# Surrogate-model predictions for known or invented materials

[ML-r2SCAN+rVV10] CeSeBr (No. 129): hole mass = 12.5 m_e
[an ML model of an optimally tuned hybrid with spin-orbit coupling] ScAgSrSe3 (No. 12): predicted band gap = 1.42 eV
[ML-r2SCAN with HSE06 band edges] Hf4CuSi4 in contact with ZnO(000-1) (remark: this method failed a lab check): electron barrier = 0.08 eV
[ML-DFT (r2SCAN)] Bi4Al3ScB2O15 (No. 148): electron effective mass = 0.90 m_e
[ML-DFT (r2SCAN)] Zn2Rh3Ta (No. 162): bulk modulus = 217 GPa
[ML-hybrid DFT (HSE06)] Ag2ZrSe2O6F2 (No. 64), (100) facet, from the bulk band edges: ionization potential = 6.50 eV
[ML-r2SCAN with HSE06 band edges] orthorhombic barium germanate, Cu(O) (remark: further charges may be stable): transition level above valence band (+1/0) = 3.49 eV
[ML-DFT (r2SCAN)] ZrCo2RuB (P4/mmm), (114) surface: surface energy = 2.58 J/m2
[ML-DFT (r2SCAN)] Pt3Ru2IrHg3Sn3Ba6 (No. 25): bulk modulus = 50.2 GPa
[ML-r2SCAN+rVV10] amorphous La-doped ZrO2 (19 cation % La) (remark: a learned potential made the glass): Young's modulus = 125 GPa
[ML-hybrid DFT (HSE06)] KTiO5V (No. 33): predicted band gap = 4.02 eV
[ML-DFT (r2SCAN)] MgTeO4 (No. 63), T = 300 K: isotopically pure lattice thermal conductivity = 11.5 W/(m K)
[ML-r2SCAN+rVV10] C14H14ClNO6 (P-1): hole mass = 10.4 m_e
[ML-DFT (r2SCAN)] Ag2HgSiS4 (I-42m), (110) surface, from the bulk band edges: ionization potential = 6.01 eV
[ML-DFT (r2SCAN)] InTi on amorphous HfSiO4 (remark: a learned potential made the glass): unrelaxed work of separation = 0.76 J/m²
[ML-r2SCAN+rVV10] a-Hf32.9La4Al3.2O26.3N33.5 (remark: a learned potential made the glass): Young's modulus = 152 GPa